Machine-learning estimates, not calculations

Q: What does ML-estimated r2SCAN+rVV10 give for P63/mmc MnAs(10-10) on I222 Ag2BaSnS4(001) (remark: this method failed a lab check: work of separation)?
A: The work per unit area to separate the interface into two free surfaces is 0.66 J/m².